Estimates from a network trained on simulations for materials that may not exist

When tetragonal Nd4Re4W3C8 [P4/mmm] is calculated with ML-r2SCAN, the unscreened plasma frequency is 2.64 eV. When tetragonal Ca4Bi2Sb [I-42d] is calculated with ML-r2SCAN+rVV10, the unscreened plasma frequency is 1.94 eV. We ran ML-r2SCAN on cubic PdCuCdAl [F-43m] and found that its unscreened plasma frequency is 8.48 eV. We ran ML-r2SCAN, from the Fermi surface on rhombohedral Ir7Si4 [R-3m] and found that its mean plasma frequency is 6.36 eV. We ran ML-r2SCAN on monoclinic TiAgAl11 [C2/m] and found that its unscreened plasma frequency is 5.17 eV. We ran ML-r2SCAN on cubic ScRuRhGa [F-43m] and found that its unscreened plasma frequency is 5.12 eV. We ran ML-r2SCAN, from the Fermi surface on orthorhombic ScPt2Sn [Pmma] and found that its mean plasma frequency is 4.46 eV. We ran ML-r2SCAN on tetragonal LiTiNH [P4/mmm] and found that its unscreened plasma frequency is 4.55 eV. When tetragonal Pd3Ag4Bi [I4/mmm] is calculated with ML-r2SCAN, the unscreened plasma frequency is 5.07 eV. We ran ML-r2SCAN on monoclinic Mg3Sc6Ga3Rh4 [P2/m] and found that its unscreened plasma frequency is 3.02 eV. When YbRhIn [Pnma] is calculated with ML-r2SCAN, the unscreened plasma frequency is 3.15 eV. When monoclinic Ti2S3 [C2/m] is calculated with ML-r2SCAN, the unscreened plasma frequency is 2.54 eV.